Surrogate-model predictions

4H-SiC, Ba on C moving with a neighbouring V_C, q = -2
functional: ML-r2SCAN
rate-limiting migration barrier: 4.3 eV